Estimates for ideal, clean interfaces

## rhombohedral RbTmS2(10-14)/cubic gallium arsenide (110) interface
ML-predicted r²SCAN+rVV10 results
work of separation: 0.59 J/m2

## antimony(0001) bonded to sodium chloride (110) (rock salt type)
ML-predicted r²SCAN+rVV10 results
remark: this method failed a lab check: a work of adhesion's change between two substrates
work of separation: 0.25 J/m2

## tetragonal titanium trialuminide (101)/cubic K2Pt(111) interface
ML-predicted r²SCAN+rVV10 results
remark: this method failed a lab check: work of separation
work of separation: 1.89 J/m2

## orthorhombic calcium sulfate (100)/cubic germanium(111) interface
ML-predicted r²SCAN+rVV10 results
work of separation: 0.38 J/m2

## titanium(0001) bonded to vanadium nitride (001) (rock salt type)
ML-predicted r²SCAN+rVV10 results
remark: this method has passed no lab check, and failed one on pairs that react
work of separation: 3.91 J/m2

## fcc nickel(110)/fcc cobalt(111) interface
ML-predicted r²SCAN+rVV10 results
work of separation: 3.92 J/m2

## D03 triiron aluminide (110)/cubic zirconia(110) interface
ML-predicted r²SCAN+rVV10 results
remark: this method failed a lab check: work of separation
work of separation: 1.82 J/m2

## magnesium(0001) bonded to zirconia(−111) (baddeleyite structure)
ML-predicted r²SCAN+rVV10 results
remark: this method failed a lab check: a work of adhesion's change between two substrates
work of separation: 0.99 J/m2

## hexagonal Ta2GaC(0001)/rhombohedral RbSmO2(0001) interface
ML-predicted r²SCAN+rVV10 results
remark: this method failed a lab check: work of separation
work of separation: 0.47 J/m2

## bcc chromium(110)/tetragonal barium titanate (210) interface
ML-predicted r²SCAN+rVV10 results
remark: this method failed a lab check: work of separation
work of separation: 2.17 J/m2

## cubic SrHg(100)/orthorhombic magnesium tetraboride (101) interface
ML-predicted r²SCAN+rVV10 results
remark: this method failed a lab check: work of separation
work of separation: 1.89 J/m2

## hexagonal nickel nitride (0001)/cubic tin telluride (111) interface
ML-predicted r²SCAN+rVV10 results
remark: this method failed a lab check: work of separation
work of separation: 1.73 J/m2

## CuZn(110) bonded to titanium disilicide (010) (C49 structure)
ML-predicted r²SCAN+rVV10 results
remark: this method has passed no lab check, and failed one on pairs that react
work of separation: 3.25 J/m2

## cubic LaMg2(100)/tetragonal lead chlorofluoride (001) interface
ML-predicted r²SCAN+rVV10 results
remark: this method failed a lab check: work of separation
work of separation: 1.16 J/m2

## P63/mmc Os(0001) on F-43m GaN(111)B
ML-predicted r²SCAN+rVV10 results
remark: this method failed a lab check: work of separation
work of separation: 3.26 J/m2

## β-W(110)/cubic bismuth orthosilicate (110) interface
ML-predicted r²SCAN+rVV10 results
remark: this method failed a lab check: work of separation
work of separation: 2.56 J/m2